Estimates for ideal, clean interfaces

ML-predicted r2SCAN+rVV10 predicts that a HfTe₅(010) (Cmcm)/Be(10-11) (P6₃/mmc) stack has an interface separation energy of 0.45 J/m^2. ML-predicted r2SCAN+rVV10 gives a K(110) (Im-3m)/NbFeSb(100) (F-43m) stack (remark: this method failed a lab check: work of separation) an interface separation energy of 0.93 J/m^2. ML-predicted r2SCAN+rVV10 gives a NiGe(001) (Pnma)/Ni(111) (Fm-3m) stack an interface separation energy of 3.3 J/m^2. ML-predicted r2SCAN+rVV10 gives Fm-3m Co2MnGa(110) on Fd-3m Si(110) (remark: this method failed a lab check: work of separation) an interface separation energy of 3.56 J/m^2. ML-predicted r2SCAN+rVV10 gives Ga(010)/VB(111) (CrB structure) (remark: this method has passed no lab check, and failed one on pairs that react) a work of interfacial separation per unit area of 2.72 J/m^2. ML-predicted r2SCAN+rVV10 predicts that Pm-3m RuAl(110) on P42/nmc ZrO2(100) (remark: this method failed a lab check: work of separation) has an interface separation energy of 1.6 J/m^2. ML-predicted r2SCAN+rVV10 gives R-3 NiTiO3(0001) on Pnma ScAlO3(110) an interface separation energy of 2.26 J/m^2. ML-predicted r2SCAN+rVV10 gives Fm-3m Ir(100) on Pm-3m ZrIr3(100) an interface separation energy of 7 J/m^2. ML-predicted r2SCAN+rVV10 gives a PdGe(011) (Pnma)/UO₃(110) (Pm-3m) stack (remark: this method failed a lab check: work of separation) an interface separation energy of 0.89 J/m^2. ML-predicted r2SCAN+rVV10 gives P63/mmc NiSb(10-10) on I4/mmm WSi2(001) an interface separation energy of 1.57 J/m^2. ML-predicted r2SCAN+rVV10 gives P6222 NbSi2(0001) on C2/m NbAs2(001) an interface separation energy of 3.23 J/m^2. ML-predicted r2SCAN+rVV10 predicts that Pm-3m LiTl(110) on Cmce CoGe2(110) has an interface separation energy of 1.74 J/m^2.